ML estimates for known or invented materials (not calculations).

- InGaP (In fraction 0.5)–In₀.₃₁₂₅Al₀.₁₂₅Ga₀.₅₆₂₅Sb heterointerface grown on GaAs(001): ML-HSE06 + spin-orbit coupling (remark: this method failed a lab check) conduction-band edge of the second layer above that of the first layer -0.15 eV
- InAs0.9375Sb0.0625/In0.5625Ga0.4375As on In0.875Al0.125As(001): ML-HSE06 + spin-orbit coupling (remark: this method failed a lab check) conduction-band edge of the second layer above that of the first layer 0.09 eV